Estimated by a model fitted to DFT

crystal; space group; case; functional; remark; result
monoclinic ZrO2; -; Cl_i-Li_i complex; ML-HSE06; shallow levels aren't counted; location of ε(+3/+2) above the valence band edge 0.33 eV
HfZrO4; Pc; Ag on Zr's site next to a vacancy of O, an ordered alloy; ML-predicted HSE06; shallow levels aren't counted; transition level above valence band (-1/-3) 4.36 eV
wurtzite AlN; -; Zn replacing an Al atom beside Fe on the Al site; ML-predicted HSE06; shallow levels aren't counted; transition level above valence band (+1/0) 0.23 eV
zinc-blende GaAs; -; nearest-neighbour configuration of one Li atom in place of a host Ga atom and Se substituting for As; estimated HSE06; shallow levels aren't counted; location of ε(0/-1) above the valence band edge 0.04 eV